# Properties predicted by machine learning for materials that may not exist (not first-principles results)

ML-r²SCAN predicts that HgRb₂SiSeS₃ (space group Pc) has a heat of formation of -1.01 eV atom⁻¹.
ML-r2SCAN and HSE06 gives SnMnLi₂S₄ (space group Pc) a static ε_r of 6.9.
ML-r2SCAN+rVV10 predicts that hexagonal Ti(10-10)/rhombohedral GaF₃(11-20) (remark: this method failed a lab check) has an interface separation energy of 3.58 J m-2.
ML-r²SCAN gives the (11-22) surface plane of CaAs₂O₆ (space group P-31m) (from the bulk band edges) an ionisation energy of 8.16 eV.
ML-r²SCAN predicts that the (0001) surface of Co3B (space group P6322) has a work function φ of 4.99 eV.
ML-r2SCAN+rVV10 predicts that double-layer Zr₂SiAsSe₂ (remark: this method failed a lab check) has a separation work of 0.417 J m-2.
ML-r2SCAN+rVV10 with HSE06 band edges predicts that orthorhombic ScAlO₃(100) on a rhombohedral Sb₂Te₃(0001) substrate has a valence band offset E_v(ScAlO₃) − E_v(Sb₂Te₃) of -3.00 eV.
ML-r2SCAN+rVV10 gives amorphous 70.8GeO₂-26.7SnO₂-2.6Ga₂O₃ (mol%) (remark: a learned potential made the glass) a volumetric mass density of 4.55 g/cc.